- amorphous (HfO<sub>2</sub>)<sub>0.87</sub>(TiO<sub>2</sub>)<sub>0.073</sub>(Al<sub>2</sub>O<sub>3</sub>)<sub>0.036</sub>(ZrO<sub>2</sub>)<sub>0.021</sub>: ML-r2SCAN+rVV10 (remark: a learned potential made the glass) mass density 8.8 g/cm^3
- amorphous Ca<sub>78</sub>Ge<sub>22</sub>: ML-r2SCAN+rVV10 (remark: a learned potential made the glass) mass density 2.1 g/cm^3
- amorphous (B<sub>2</sub>O<sub>3</sub>)<sub>0.81</sub>(Y<sub>2</sub>O<sub>3</sub>)<sub>0.19</sub>: ML-r2SCAN+rVV10 (remark: a learned potential made the glass) mass density 2.9 g/cm^3
- amorphous Ta48Zr34Fe18 oxide: ML-r2SCAN+rVV10 (remark: a learned potential made the glass) mass density 6.8 g/cm^3
- amorphous Hf<sub>0.4</sub>Si<sub>0.31</sub>Al<sub>0.29</sub>O<sub>1.172</sub>N<sub>0.456</sub>: ML-r2SCAN+rVV10 (remark: a learned potential made the glass) mass density 6.0 g/cm^3
- amorphous (HfO<sub>2</sub>)<sub>0.58</sub>(TiO<sub>2</sub>)<sub>0.42</sub>: ML-r2SCAN+rVV10 (remark: a learned potential made the glass) mass density 7.3 g/cm^3
- amorphous Zr56W26Pd18 oxide: ML-r2SCAN+rVV10 (remark: a learned potential made the glass) mass density 5.8 g/cm^3
- amorphous Ga<sub>34</sub>Ge<sub>4</sub>Te<sub>37</sub>Se<sub>25</sub>: ML-r2SCAN+rVV10 (remark: a learned potential made the glass) mass density 5.1 g/cm^3
- amorphous In<sub>38</sub>Ga<sub>32</sub>Al<sub>23</sub>As<sub>7</sub>: ML-r2SCAN+rVV10 (remark: a learned potential made the glass) mass density 5.7 g/cm^3
- amorphous (SiO<sub>2</sub>)<sub>0.785</sub>(B<sub>2</sub>O<sub>3</sub>)<sub>0.061</sub>(MgO)<sub>0.11</sub>(Al<sub>2</sub>O<sub>3</sub>)<sub>0.044</sub>: ML-r2SCAN+rVV10 (remark: a learned potential made the glass) mass density 2.3 g/cm^3
- amorphous (Al<sub>2</sub>O<sub>3</sub>)<sub>0.81</sub>(Na<sub>2</sub>O)<sub>0.19</sub>: ML-r2SCAN+rVV10 (remark: a learned potential made the glass) mass density 2.9 g/cm^3
- amorphous Ta<sub>0.48</sub>Nb<sub>0.35</sub>La<sub>0.17</sub>O<sub>1.637</sub>N<sub>0.462</sub>: ML-r2SCAN+rVV10 (remark: a learned potential made the glass) mass density 6.8 g/cm^3
- amorphous (TiO<sub>2</sub>)<sub>0.677</sub>(SrO)<sub>0.297</sub>(Ta<sub>2</sub>O<sub>5</sub>)<sub>0.026</sub>: ML-r2SCAN+rVV10 (remark: a learned potential made the glass) mass density 4.3 g/cm^3
- amorphous (TiO<sub>2</sub>)<sub>0.621</sub>(GeO<sub>2</sub>)<sub>0.23</sub>(Ta<sub>2</sub>O<sub>5</sub>)<sub>0.103</sub>(Nb<sub>2</sub>O<sub>5</sub>)<sub>0.046</sub>: ML-r2SCAN+rVV10 (remark: a learned potential made the glass) mass density 4.8 g/cm^3
- amorphous (Y<sub>2</sub>O<sub>3</sub>)<sub>0.262</sub>(Lu<sub>2</sub>O<sub>3</sub>)<sub>0.156</sub>(SiO<sub>2</sub>)<sub>0.326</sub>(HfO<sub>2</sub>)<sub>0.255</sub>: ML-r2SCAN+rVV10 (remark: a learned potential made the glass) mass density 6.3 g/cm^3
- amorphous Ge<sub>19</sub>Te<sub>66</sub>Se<sub>15</sub>: ML-r2SCAN+rVV10 (remark: a learned potential made the glass) mass density 5.2 g/cm^3